Estimates, from a fitted model

BrORb3 sample notes — ML-estimated bulk modulus B should be 14.4 GPa.
cubic AgCaF7Mg2 (Fd-3m) sample notes — ML-estimated bulk modulus B should be 102 GPa.
CoEuIn5 sample notes — ML-estimated bulk modulus B should be 55 GPa.
Ba2Hg2O7W sample notes — ML-estimated bulk modulus B should be 54 GPa.
Ca3O13Os5 sample notes — ML-estimated bulk modulus B should be 153 GPa.
BaO5SZn sample notes — ML-estimated bulk modulus B should be 87 GPa.
cubic CaNi4Sb12 (Im-3) sample notes — ML-estimated bulk modulus B should be 96 GPa.
Ge2O7Pr2 sample notes — ML-estimated bulk modulus B should be 121 GPa.
Cu5Ge8 sample notes — ML-estimated bulk modulus B should be 94 GPa.
BK3N2 sample notes — ML-estimated bulk modulus B should be 33.7 GPa.
C3HfInTa3 sample notes — ML-estimated bulk modulus B should be 217 GPa.
TmSCl sample notes — ML-estimated bulk modulus B should be 26.9 GPa.
BaCa2S3 sample notes — ML-estimated bulk modulus B should be 56 GPa.
InIrSe sample notes — ML-estimated bulk modulus B should be 111 GPa.
tetragonal AsInS4 (I41/acd) sample notes — ML-estimated bulk modulus B should be 18.5 GPa.
Tb2SrSc2O7 sample notes — ML-estimated bulk modulus B should be 158 GPa.